Estimated by a model fitted to DFT

| Formula | Method | Remark | Work of separation W_sep [J/m^2] |
|---|---|---|---|
| orthorhombic SrSn (010)/orthorhombic TiGe2 (010) interface | estimated r2SCAN+rVV10 | - | 1.02 |
| SnO2-terminated BaSnO3 (001)–Ni (111) interface | estimated r2SCAN+rVV10 | this method failed a lab check: a work of adhesion's change between two substrates | 2.02 |
| P63/mmc Hf2S(0001) on P-3m1 Ag2BaS2(0001) | estimated r2SCAN+rVV10 | this method failed a lab check: work of separation | 2.21 |
| Pnma LaFeO3(100) on Pbam Bi2Al4O9(010) | estimated r2SCAN+rVV10 | - | 0.68 |
| cubic ZrN (100)/tetragonal ZrO2 (001) interface | estimated r2SCAN+rVV10 | this method failed a lab check: work of separation | 1.97 |
| Pt(111) on Bi2O3(−101) (bismite structure) | estimated r2SCAN+rVV10 | this method failed a lab check: a work of adhesion's change between two substrates | 1.13 |
| hexagonal Pt2Si3 (10-10)/cubic HfW2 (100) interface | estimated r2SCAN+rVV10 | - | 4.59 |
| hexagonal Tc (10-11)/orthorhombic YCuS2 (101) interface | estimated r2SCAN+rVV10 | this method failed a lab check: work of separation | 2.02 |
| C15 PrMg2 (111)/L21 Co2MnSn (110) interface | estimated r2SCAN+rVV10 | - | 2.63 |
| fcc Cu (110)/monoclinic Ta6S (001) interface | estimated r2SCAN+rVV10 | - | 4.34 |
| K-terminated KMgF3 (001)–Pd (001) interface | estimated r2SCAN+rVV10 | this method failed a lab check: a work of adhesion's change between two substrates | 0.42 |
| Fm-3m Ni(100) on Fd-3m Ti2C(100) | estimated r2SCAN+rVV10 | - | 4.14 |
| tetragonal BaNb4O6 (100)/Cu3Au-type PaIr3 (100) interface | estimated r2SCAN+rVV10 | - | 4.4 |
| rock-salt InTe (111)/tetragonal CoSn2 (100) interface | estimated r2SCAN+rVV10 | - | 0.97 |
| TiSi2-type RuAl2 (001)/cubic ZnSe (111)A interface | estimated r2SCAN+rVV10 | - | 1.16 |
| hexagonal BaAg5 (11-21)/Td-WTe2 (001) interface | estimated r2SCAN+rVV10 | - | 0.83 |